Rough figures, taken from calculations and perturbed at random.

The entry for substitutional vanadium on the silicon site complexed with antisite silicon on the carbon sublattice in 4H-SiC records the approximate HSE06 complex binding energy (energy cost of separating the pair) for Si_C^{0} + vanadium_Si^{+} ⇌ (Si_C–vanadium_Si)^{+} as 1.56 eV.
Approximate r2SCAN | the Al host with P solute at T = 800 K | E_seg at the most stable site | about -0.8 eV
The approximate r2SCAN+rVV10 functional places the Wad (unrelaxed) for MoSSe monolayer (S side down) on an Au(110) electrode at 1.49 J/m².
Checked the approximate HSE06 energy barrier for migration within the (0 0 1) plane for migration of the O_N–V_N pair in hexagonal BN (P6_3/mmc, No. 194, hexagonal, doubly positive) (remark: The guest and the vacancy have formal charges of one sign, so they may repel, and be kept together only by the definition; At the highest saddle the closed shell isn't the lowest electronic state) and got 6.4 eV.
Using approximate r2SCAN, we find that the complex binding energy (energy cost of separating the pair) for C_O^{0} + La_Zr^{-} ⇌ (C_O–La_Zr)^{-} for C on O's site next to La on Zr's site in monoclinic ZrO2 (P21/c) is about 0.53 eV.
